# Machine-learning estimates (not first-principles results)

ML-r2SCAN with HSE06's shift run on amorphous Ti63Ge27Hf10 oxide (remark: a learned potential made the glass; this method failed a lab check) finished: estimated band gap energy by the Tauc method = 4.22 eV
ML-r2SCAN with HSE06's shift run on amorphous Ti70Hf16La14 oxide (remark: a learned potential made the glass; this method failed a lab check) finished: estimated band gap energy by the Tauc method = 4.18 eV
ML-r2SCAN with HSE06's shift run on amorphous Zn46Ge35W19 oxide (remark: a learned potential made the glass; this method failed a lab check) finished: estimated band gap energy by the Tauc method = 4.14 eV
ML-r2SCAN with HSE06's shift run on amorphous La14.9Al13.7Si7.4Ba3.1O60.9 (remark: a learned potential made the glass; this method failed a lab check) finished: estimated band gap energy by the Tauc method = 5.91 eV
ML-r2SCAN with HSE06's shift run on amorphous Ge55Sb9Si28S8 (remark: a learned potential made the glass; this method failed a lab check) finished: estimated band gap energy by the Tauc method = 0.60 eV
ML-r2SCAN with HSE06's shift run on amorphous In65Zn18Co17 oxide (remark: a learned potential made the glass; this method failed a lab check) finished: estimated band gap energy by the Tauc method = 2.19 eV
ML-r2SCAN with HSE06's shift run on amorphous LaGeSe (atomic ratio La:Ge:Se = 31:9:60) (remark: a learned potential made the glass; this method failed a lab check) finished: estimated band gap energy by the Tauc method = 2.33 eV
ML-r2SCAN with HSE06's shift run on amorphous Al33.1Ti4.2W1.2O61.5 (remark: a learned potential made the glass; this method failed a lab check) finished: estimated band gap energy by the Tauc method = 4.27 eV
ML-r2SCAN with HSE06's shift run on amorphous Si61Ca20Ge19 oxide (remark: a learned potential made the glass; this method failed a lab check) finished: estimated band gap energy by the Tauc method = 5.77 eV
ML-r2SCAN with HSE06's shift run on amorphous NbSbSe (atomic ratio Nb:Sb:Se = 57:36:7) (remark: a learned potential made the glass; this method failed a lab check) finished: estimated band gap energy by the Tauc method = 2.18 eV
ML-r2SCAN with HSE06's shift run on amorphous B–Si–O–N (27 at.% B, 13.9 at.% Si, 40.8 at.% O and 18.3 at.% N) (remark: a learned potential made the glass; this method failed a lab check) finished: estimated band gap energy by the Tauc method = 5.32 eV
ML-r2SCAN with HSE06's shift run on amorphous Bi58La42 oxide (remark: a learned potential made the glass; this method failed a lab check) finished: estimated band gap energy by the Tauc method = 3.19 eV
ML-r2SCAN with HSE06's shift run on amorphous Si19.2B12.7Y4.3O63.8 (remark: a learned potential made the glass; this method failed a lab check) finished: estimated band gap energy by the Tauc method = 6.88 eV
ML-r2SCAN with HSE06's shift run on amorphous Ba56La44 oxide (remark: a learned potential made the glass; this method failed a lab check) finished: estimated band gap energy by the Tauc method = 4.05 eV
ML-r2SCAN with HSE06's shift run on amorphous Si27.3Ga7.3O65.5 (remark: a learned potential made the glass; this method failed a lab check) finished: estimated band gap energy by the Tauc method = 5.48 eV
ML-r2SCAN with HSE06's shift run on amorphous S25As14Se61 (remark: a learned potential made the glass; this method failed a lab check) finished: estimated band gap energy by the Tauc method = 1.69 eV
ML-r2SCAN with HSE06's shift run on amorphous Si76La14Ti6Hf4 oxide (remark: a learned potential made the glass; this method failed a lab check) finished: estimated band gap energy by the Tauc method = 5.07 eV
ML-r2SCAN with HSE06's shift run on amorphous Si17.9Ge9.7Al6.9O65.5 (remark: a learned potential made the glass; this method failed a lab check) finished: estimated band gap energy by the Tauc method = 5.49 eV
ML-r2SCAN with HSE06's shift run on amorphous AlSbTeS (atomic ratio Al:Sb:Te:S = 7:23:56:14) (remark: a learned potential made the glass; this method failed a lab check) finished: estimated band gap energy by the Tauc method = 0.73 eV
ML-r2SCAN with HSE06's shift run on amorphous Ti19Si14.3O66.7 (remark: a learned potential made the glass; this method failed a lab check) finished: estimated band gap energy by the Tauc method = 4.41 eV
ML-r2SCAN with HSE06's shift run on amorphous B79Ba21 oxide (remark: a learned potential made the glass; this method failed a lab check) finished: estimated band gap energy by the Tauc method = 6.75 eV
ML-r2SCAN with HSE06's shift run on amorphous B16.5Nb10.6Si7.2O65.7 (remark: a learned potential made the glass; this method failed a lab check) finished: estimated band gap energy by the Tauc method = 4.64 eV
ML-r2SCAN with HSE06's shift run on amorphous Si26.4Ti4.6P2O67 (remark: a learned potential made the glass; this method failed a lab check) finished: estimated band gap energy by the Tauc method = 4.99 eV
ML-r2SCAN with HSE06's shift run on amorphous B–O–N (45.4 at.% B, 27.9 at.% O and 26.8 at.% N) (remark: a learned potential made the glass; this method failed a lab check) finished: estimated band gap energy by the Tauc method = 5.10 eV